{"formula": "TbPt2Ge2", "sg": "I-4", "xc": "ML-r2SCAN meta-GGA", "remark": "probably metallic, and in good metals electrons carry most of the heat", "minimum lattice thermal conductivity [W/(m K)]": 0.51}
{"formula": "monoclinic C7H4ON2", "sg": "P21", "xc": "ML-r2SCAN+rVV10 shifted to the HSE06 gap", "efficiency of an ideal solar cell 0.5 μm thick by direct absorption [%]": 3}
{"formula": "tetragonal Sr2Au4Ge3As", "sg": "P-4m2", "xc": "ML-r2SCAN meta-GGA", "Poisson ratio": 0.38}
{"formula": "trigonal W3MoSe2S6", "sg": "P3m1", "case": "at T = 300 K", "xc": "ML-r2SCAN+rVV10", "frequency below which heat is carried (90%) [cm-1]": 141}